Predictions of a model fitted to DFT for possibly hypothetical materials:

At the ML-DFT-r2SCAN level, VNi₂Si₈ (R-3m) shows an intraband plasma frequency of 3.2 eV.
According to ML-DFT-r2SCAN, Pd₅P₂ (C2/c) has an intraband plasma frequency of 3.1 eV.